Sr4SiN4 (310) surface in Cmcm by ML-r²SCAN => specific surface energy 0.77 J m-2
La3MnCu15Ag3 in P4 by ML-r²SCAN => shear modulus of elasticity 32.3 GPa